ML estimates for materials that may not exist (not calculations)

Crystal  Functional  Remark  Effective work function [eV]
crystalline Pt3W/a-HfO2  ML-r²SCAN  a learned potential made the glass; this method failed a lab check  4.82